Learned estimates of DFT results for materials that may not exist (not simulated directly)

an amorphous SiO$_2$–HfO$_2$ dielectric stack incorporating a layer of La–Pa–O with cation fractions of 50% La and 50% Pa was studied in ML-r²SCAN (remark: a learned potential made the glass; this method failed a lab check; the HfO2 is largely crystalline), where its ΔV$_{th}$ equals -0.35 V. The (11$\bar{1}$) surface of monoclinic Ag$_3$S$_4$V in C2/c, No. 15 was studied in ML-r²SCAN, where its ionization potential (IP) equals 5.6 eV. The (010) surface of BaMgF4 in Cmcm (from the bulk band edges) was studied in ML-r²SCAN, where its ionization potential (IP) equals 8.8 eV. Within ML-r2SCAN+rVV10, a neutral Cu vacancy in Cu2Zn3S4 in Cmm2 (Cu-rich) is found to have an energy of formation of 0.3 eV. Within ML-r2SCAN+U, trigonal FePdSbSe$_6$ in P$\bar{3}$1c, No. 163 is found to have a shear modulus of 22 GPa. orthorhombic CdCsNdSe$_3$ in Cmcm, No. 63 was studied in ML-r²SCAN, where its lattice contribution to the thermal conductivity at 300 K (directional average, single isotope per element, r2SCAN + BTE) equals 1.0 W/(m·K). Within ML-HSE06, triclinic Fr$_4$GeP$_4$Sn in P$\bar{1}$, No. 2 is found to have a clamped-ion dielectric permittivity ε(∞) of 5.7. In0.25Al0.75N/In0.1875Ga0.8125N on GaN(0001) was studied in ML-HSE06+SOC (remark: this method failed a lab check), where its conduction-band edge of In$_{0.1875}$Ga$_{0.8125}$N above that of In$_{0.25}$Al$_{0.75}$N equals -0.6 eV.